Rough figures, taken from calculations and perturbed at random

We ran approximate HSE06 on C on O's site next to S on O's site in monoclinic HfO2 (P21/c) (remark: a level of C_O–S_O may be missing) and found that its binding energy for $\mathrm{C_{O}}^{2+}$ + $\mathrm{S_{O}}^{0}$ ⇌ ($\mathrm{C_{O}}$-$\mathrm{S_{O}}$)$^{2+}$ (positive means attraction) is 1.85 eV.